ML-r2SCAN predicts that Cs<sub>4</sub>K<sub>2</sub>CuSi<sub>2</sub>O<sub>8</sub> (P4<sub>2</sub>/mnm, no. 136) (temperature: 300 K) has a lattice thermal conductivity along [001] of 0.91 W/(m·K). ML-r2SCAN gives ZnZr<sub>11</sub> (P6/mmm, no. 191) a −ε<sub>1</sub>/ε<sub>2</sub> at 633 nm of 0.16.